# Properties predicted by machine learning for known or invented materials

| compound | space group | functional | resistivity at 300 K [μΩ cm] |
|---|---|---|---|
| Ir3YB2 | P6/mmm, No. 191 | ML-r2SCAN | 50 |
| W8Pt2Cr2CN | Fd-3m, No. 227 | ML-r2SCAN | 72 |
| NpNiKSe3 | P21/m, No. 11 | ML-r2SCAN | 121 |
| V5TaB8 | P-4m2, No. 115 | ML-r2SCAN | 16 |
| CoFeMnGe | P42/mmc, No. 131 | ML-r2SCAN | 35 |
| Pt4RuW5 | P4/mmm, No. 123 | ML-r2SCAN | 14 |
| Ni2Pd2Li | I4/mmm, No. 139 | ML-r2SCAN | 5 |
| NiGaV2Mn | P6/mmm, No. 191 | ML-r2SCAN | 44 |